Estimates, from a fitted model

Columns: ML-estimated volume per atom [Å³]; ML-estimated bulk modulus [GPa]; ML-estimated highest optical phonon frequency [cm⁻¹]; ML-estimated Young's modulus [gigapascals]; ML-estimated Debye temperature [K]
K2AgC3Se3N3 | 23.2 12.8 2000 16.7 160
B3K5Na4O9 | 14.10 47.5 1200 52 390
F4KOSb | 15.80 27.6 860 38.9 250
O2PdPr | 14.82 129 580 136 330
S13Sb4V2 (space group P-1) | 22.9 25.0 460 36.5 220
B4Ga3O12Sm | 9.66 173 1400 183 580
LaPbPt | 24.5 95 150 99 200
Ta3BrO7 (space group Pnma) | 14.75 105 950 150 320
Ca14NbBi11 | 31.3 40.8 220 50 180
Cl4MoO15 | 14.83 13.0 1300 20.6 230
In2Nb2H16C4S7Ta2 (space group C2/c) | 13.36 23.4 2500 34.7 250
Sb2H6Se5F4 | 17.35 14.7 2100 19.4 170
InSc | 22.7 67 200 79 260
Br12Cs4PdZn2 (space group I41/amd) | 34.3 12.7 250 16.2 120
F2HgO2Pb2 | 17.55 47.3 530 43.6 160
B3F4H12NbO4 | 9.57 13.8 3000 21.1 310
AgKO6V2 | 15.00 41.2 960 44.7 280
Cl4S3Tb4 | 23.8 52 320 61 240
GaCu3.61Sn1.39O7 | 11.42 166 730 149 430
Zn2Ga8H22C6Br4O15 | 12.48 22.5 3100 31.1 270
SbH6CN3F6 | 10.74 13.4 3000 17.7 230
K3In0.99La0.01F6 | 17.65 33.3 500 40.0 280
GeO (germanous oxide) | 15.04 39.6 570 74 380
Eu3MoN7Nd3 | 15.63 127 630 169 350